Calculated results with some random noise added

approximate HSE06 run on wurtzite AlN, hafnium on the aluminum site next to a Mg_Al substitution finished: transition level for +1/0 relative to the VBM = 0.36 eV
approximate HSE06 run on Si2N2O (Cmc21), C on N's site next to a vacancy of N (remark: C_N–v_N(0) can rearrange into a lower defect; C_N–v_N can rearrange into a lower defect) finished: transition level above valence band (0/-1) = 4.27 eV
approximate HSE06 run on θ-Al2O3, single N atom replacing O immediately neighbouring one Mg atom in place of a host Al atom finished: ε(+2/+1) − E_V = 0.36 eV
approximate HSE06 run on cubic ZnTe, Al_Zn-N_Te pair (remark: at or just beyond a band edge in HSE06) finished: 0/-1 thermodynamic level (from VBM) = 2.21 eV
approximate HSE06 run on baddeleyite-type HfO2, La on Hf's site next to Sn on Hf's site finished: energy of the 0/-1 transition above the valence band top = 1.08 eV
approximate HSE06 run on wurtzite GaN (P63mc), In on Ga's site next to Mn on Ga's site finished: +2/+1 ionization level above the VBM = 0.32 eV
approximate HSE06 run on rhombohedral LaAlO3, N at an O site paired with a V_La vacancy finished: transition level above valence band (+2/+1) = 1.6 eV
approximate HSE06 run on rutile TiO2, interstitial H next to the H_i defect (remark: sensitive to the host's soft mode) finished: transition level above valence band (+2/0) = 3.03 eV
approximate HSE06 run on quartz (SiO2) (P3221), Cu interstitial beside C on the O site finished: thermodynamic charge transition level (+2/+1) from the valence band = 0.78 eV
approximate HSE06 run on monoclinic ZrO2, nearest-neighbour pair of Sc at a site normally held by Zr and Si substituting for Zr finished: location of ε(0/-1) above the valence band edge = 1.06 eV
approximate HSE06 run on wurtzite BeO, Li on Be's site next to a vacancy of O (remark: Li_Be–v_O(-3) is lower with its parts further apart) finished: position of the -1/-3 level above the VBM = 9.2 eV
approximate HSE06 run on h-BN, single B atom replacing N with a vacant N site as its nearest neighbour (remark: B_N–v_N(-1) has rearranged away from the named sites; B_N–v_N(-2) has rearranged away from the named sites) finished: thermodynamic charge transition level (-1/-2) from the valence band = 4.92 eV
approximate HSE06 run on 4H-SiC, S_C-Si_C pair finished: location of ε(+1/0) above the valence band edge = 2.75 eV
approximate HSE06 run on CuAu-I ordered InGaAs2 (P-4m2), Sn-on-In substitution next to an empty In lattice site, an ordered alloy (remark: Sn_In–v_In can rearrange into a lower defect) finished: ε(0/-1) − E_V = 0.16 eV
approximate HSE06 run on Hf0.5Zr0.5O2 in hafnia's polar orthorhombic form, with Hf and Zr in alternate (001) planes, gallium substituting for hafnium next to substitutional tantalum on the hafnium sublattice finished: transition level above valence band (+1/0) = 0.93 eV
approximate HSE06 run on zinc-blende GaAs (F-43m), Zn_Ga-V_Ga pair (remark: Zn_Ga–v_Ga can rearrange into a lower defect) finished: ε(-3/-4) above the valence band maximum = 1.18 eV
approximate HSE06 run on crystalline InGaZnO4, with Ga and Zn ordered in rows, single Li atom replacing Zn as a nearest neighbour of one N atom in place of a host O atom finished: ε(+3/-1) − E_V = 1.19 eV
approximate HSE06 run on bixbyite In2O3, complex of a Hf_In substitution and N replacing an O atom (remark: Hf_In–N_O(+3) has rearranged away from the named sites) finished: thermodynamic +3/+2 level above the valence band = 1.38 eV
approximate HSE06 run on β-Ga2O3, C_O substitution paired with indium at a gallium site (remark: C_O–In_Ga(+4) may not be converged) finished: +4/+3 level relative to the VBM = 2.2 eV
approximate HSE06 run on silicon, single Si vacancy and one In atom in place of a host Si atom side by side finished: transition level above valence band (-1/-2) = 0.91 eV